Rough figures, taken from calculations and perturbed at random.

Checked the approximate r2SCAN+rVV10 with HSE06 band edges CBO (film relative to the substrate) for trigonal BaMg2Bi2(0001) covered by hexagonal BN(0001) and got 1.7 eV.
With the approximate r2SCAN+rVV10 with HSE06 band edges functional, the CBO (film relative to the substrate) for Fm-3m NaBr(110) on Cmc21 BaZnF4(010) works out to 1.2 eV.
The approximate r2SCAN+rVV10 with HSE06 band edges number for the CBO (film relative to the substrate) of wurtzite-stannite Cu2HgSiSe4(010) covered by rhombohedral MgAl2Se4(0001) is about 1.1 eV.
For F-43m InSb(110) on R-3m KLuS2(0001), the CBO (film relative to the substrate) at the approximate r2SCAN+rVV10 with HSE06 band edges level of theory is about -4.14 eV.
For the CBO (film relative to the substrate) of F-43m ZnTe(110) on P41212 SiO2(100), approximate r2SCAN+rVV10 with HSE06 band edges yields about -2.53 eV.
Result for tetragonal MgF2(100) covered by cubic GaP(110), approximate r2SCAN+rVV10 with HSE06 band edges level, CBO (film relative to the substrate): -1.55 eV.
According to approximate r2SCAN+rVV10 with HSE06 band edges, the CBO (film relative to the substrate) for tetragonal ZnSnP2(100) covered by tetragonal BaSrTi2O6(110) [perovskite (100)] equals -1.22 eV.
Result for rhombohedral Ge4As2Te7(0001) covered by polar orthorhombic ZrO2(100), approximate r2SCAN+rVV10 with HSE06 band edges level, CBO (film relative to the substrate): about 2.0 eV.
Approximate r2SCAN+rVV10 with HSE06 band edges CBO (film relative to the substrate) for InSe(0001) (P-6m2) covered by cubic AlAs(111)A: 1.53 eV.
Using approximate r2SCAN+rVV10 with HSE06 band edges, we find that the CBO (film relative to the substrate) for cubic InSb(110) covered by orthorhombic SrHfO3(001) is about 2.34 eV.
The approximate r2SCAN+rVV10 with HSE06 band edges functional places the CBO (film relative to the substrate) for polar orthorhombic ZrO2(100) covered by rhombohedral Sb2Te3(0001) at -2.10 eV.
Our approximate r2SCAN+rVV10 with HSE06 band edges estimate of the CBO (film relative to the substrate) for rhombohedral InF3(01-12) covered by hexagonal AgCoO2(0001) is about 0.6 eV.
Here the CBO (film relative to the substrate) for cubic CdTe(100) covered by tetragonal PrSF(001) (remark: 4f levels left out) is given by approximate r2SCAN+rVV10 with HSE06 band edges as -1.13 eV.
The CBO (film relative to the substrate) for I-4m2 KGa3(112) on Fm-3m MgO(100), according to approximate r2SCAN+rVV10 with HSE06 band edges, is -3.07 eV.
Entry for trigonal CaMg2Sb2(0001) covered by orthorhombic Sb2S3(100): approximate r2SCAN+rVV10 with HSE06 band edges CBO (film relative to the substrate) = about -0.5 eV.
